Crystal & Space group & Method & Energy of oxygen adsorption with the revised Perdew–Burke–Ernzerhof (RPBE) functional [eV] \\
\hline
TiTa3Cr8(11-20) surface & R3m & ML-RPBE & -2.64 \\